Surrogate-model predictions

Within ML-r²SCAN+rVV10, Fm-3m BaF2(111) on Cmc21 Rb2S3(110) is found to have an ideal work of separation of 0.25 J m-2. Within ML-r²SCAN+rVV10, cubic RuSi (110) with a cubic Ge (100) overlayer is found to have an ideal work of separation of 2.2 J m-2. Within ML-r²SCAN+rVV10, cubic Ir (100) with a D03 LaMg3 (111) overlayer is found to have an ideal work of separation of 4.4 J m-2. Within ML-r²SCAN+rVV10, rhombohedral Bi3Se4 (0001) with an orthorhombic Ag3Sn (001) overlayer is found to have an ideal work of separation of 0.51 J m-2.